Compound	Symmetry	Case	Functional	Thermal-conductivity-weighted median phonon group velocity [km/s]
BaGaTaO₅	#15	temperature: 300 K	ML-r²SCAN	2.58
Y₄O₄S₃	#38	temperature: 300 K	ML-r²SCAN	3.11